Crystal & Method & Interface energy [J/m²] \\
\hline
NbPt2 on InP(110) & ML-r2SCAN & 0.82 \\